Estimated by a model fitted to DFT

Q: What does ML-HSE06 give for phosphorus on the hafnium site beside an As_Hf substitution in monoclinic HfO2?
A: The binding energy (positive if they attract) (As_Hf(-3) + P_Hf(-3) → As_Hf–P_Hf(-6)) is -0.5 eV.

Q: What does ML-r2SCAN give for Zn_int^0 in SiC (3C)?
A: The migration barrier is 1.49 eV.

Task: estimate the ML-predicted HSE06 result for the 1NN complex of a single In atom replacing Al with the C_Al substitutional defect in α-Al2O3 (remark: shallow levels aren't counted).
Answer: CBM-referenced depth of ε(+3/+2) 7.91 eV

Q: What does ML-estimated HSE06 give for In on Ga's site next to Nb on Ga's site in wurtzite GaN?
A: The E_B (neutral) is 0.08 eV.

Q: What does ML-estimated HSE06 give for Ni occupying one Zr site adjacent to one Ca atom in place of a host Zr atom in monoclinic ZrO2?
A: The equilibrium binding energy at mid-gap is -0.44 eV.